Neural-network predictions for real and hypothetical materials (not simulated directly).

## amorphous 70.8ZnO–12.4In₂O₃–10.1HfO₂–6.7ZrO₂ (mol%)
ML-r2SCAN+rVV10 results
remark: a learned potential made the glass
volumetric mass density: 6.39 g/cm3